Estimated by a model fitted to DFT

[ML-estimated r²SCAN+rVV10] rutile IrO2 (110)/cubic MgTe2 (100) interface (remark: this method failed a lab check: work of separation): work of interfacial separation = 1.33 J/m^2
[ML-estimated r²SCAN+rVV10] monoclinic LaNbO4 (22-1)/rhombohedral TlErS2 (0001) interface: work of interfacial separation = 0.31 J/m^2
[ML-estimated r²SCAN+rVV10] C15 LuIr2 (100)/bcc Nb (100) interface: work of interfacial separation = 5.21 J/m^2
[ML-estimated r²SCAN+rVV10] tetragonal TaO2 (110)/orthorhombic PtF4 (010) interface (remark: this method failed a lab check: work of separation): work of interfacial separation = 3.36 J/m^2
[ML-estimated r²SCAN+rVV10] zircon-type NbBO4 (100)/trigonal HfSe2 (0001) interface: work of interfacial separation = 0.27 J/m^2
[ML-estimated r²SCAN+rVV10] triclinic Nb2Se9 (010)/rock-salt MgO (100) interface: work of interfacial separation = 0.37 J/m^2
[ML-estimated r²SCAN+rVV10] hexagonal WC (10-10)/hexagonal CdS (10-10) interface (remark: this method failed a lab check: work of separation): work of interfacial separation = 1.09 J/m^2
[ML-estimated r²SCAN+rVV10] hexagonal LaGa2 (10-12)/β-BeO2H2 (011) interface (remark: this method failed a lab check: work of separation): work of interfacial separation = 0.94 J/m^2
[ML-estimated r²SCAN+rVV10] pyrite-type CuS2 (110)/γ-Bi2MoO6 (100) interface (remark: this method failed a lab check: work of separation): work of interfacial separation = 0.42 J/m^2
[ML-estimated r²SCAN+rVV10] hexagonal NbAu2 (10-10)/trigonal BaMg2Sb2 (10-11) interface (remark: this method failed a lab check: work of separation): work of interfacial separation = 1.95 J/m^2
[ML-estimated r²SCAN+rVV10] hexagonal CdSe (11-20)/rhombohedral NaHoS2 (0001) interface: work of interfacial separation = 0.37 J/m^2
[ML-estimated r²SCAN+rVV10] cubic ZnS (111)B/rhombohedral Sb2Te2Se (0001) interface: work of interfacial separation = 0.36 J/m^2
[ML-estimated r²SCAN+rVV10] hexagonal Re (10-10)/monoclinic As2S3 (010) interface (remark: this method failed a lab check: work of separation): work of interfacial separation = 2.5 J/m^2
[ML-estimated r²SCAN+rVV10] P42/mnm RuO2(100) on Pm-3m HoHg(110): work of interfacial separation = 3.98 J/m^2
[ML-estimated r²SCAN+rVV10] Pm-3m ScAl3(110) on F-43m BP(110) (remark: this method failed a lab check: work of separation): work of interfacial separation = 2.28 J/m^2
[ML-estimated r²SCAN+rVV10] Pm-3m Na3OCl(110) on Fd-3m La2Hf2O7(110): work of interfacial separation = 0.91 J/m^2
[ML-estimated r²SCAN+rVV10] hexagonal AlB2 (10-11)/hexagonal YGa2 (10-11) interface: work of interfacial separation = 1.83 J/m^2
[ML-estimated r²SCAN+rVV10] AgMg (110)/LiF (110) (remark: this method failed a lab check: a work of adhesion's change between two substrates): work of separation (WoS) = 0.68 J/m^2
[ML-estimated r²SCAN+rVV10] Fm-3m PaAs(100) on I-4 ZnIn2Se4(100) (remark: this method failed a lab check: work of separation): work of interfacial separation = 0.99 J/m^2
[ML-estimated r²SCAN+rVV10] hexagonal Tm (10-10)/tetragonal MnIr (112) interface: work of interfacial separation = 3.78 J/m^2
[ML-estimated r²SCAN+rVV10] ZrSi2-type HfGe2 (021)/D03 Fe3Si (110) interface: work of interfacial separation = 2.84 J/m^2
[ML-estimated r²SCAN+rVV10] monoclinic InGa3N4 (010) [wurtzite (11-20)]/orthorhombic GeSe (001) interface: work of interfacial separation = 0.58 J/m^2
[ML-estimated r²SCAN+rVV10] cubic CdSe (110)/monoclinic BiSe2 (100) interface: work of interfacial separation = 0.73 J/m^2
[ML-estimated r²SCAN+rVV10] Rh (001)/TiSi (210) (remark: this method has passed no lab check, and failed one on pairs that react): work of separation (WoS) = 4.99 J/m^2
[ML-estimated r²SCAN+rVV10] Mo(110) on TaN-ended TaN(10−11) (tungsten carbide structure) (remark: this method has passed no lab check, and failed one on pairs that react): work of separation (WoS) = 4.37 J/m^2
[ML-estimated r²SCAN+rVV10] hexagonal ZrNi3 (10-10)/trigonal Ni2In3 (01-11) interface: work of interfacial separation = 2.84 J/m^2
[ML-estimated r²SCAN+rVV10] orthorhombic ZnGeN2 (010)/orthorhombic BaSiN2 (010) interface: work of interfacial separation = 0.66 J/m^2
[ML-estimated r²SCAN+rVV10] monoclinic HfSe3 (001)/TiO2 (112) [I41/amd] interface: work of interfacial separation = 0.25 J/m^2
[ML-estimated r²SCAN+rVV10] antiperovskite Ti3InN (100)/P-AuBr (001) interface (remark: this method failed a lab check: work of separation): work of interfacial separation = 1.37 J/m^2
[ML-estimated r²SCAN+rVV10] cubic Nb3Pt (100)/TaN (10-10) [P-6m2] interface: work of interfacial separation = 3.19 J/m^2
[ML-estimated r²SCAN+rVV10] tetragonal CoSn2 (100)/cubic Nb3Sn (111) interface: work of interfacial separation = 2.91 J/m^2
[ML-estimated r²SCAN+rVV10] cubic LaSe (100)/fcc Au (111) interface: work of interfacial separation = 1.99 J/m^2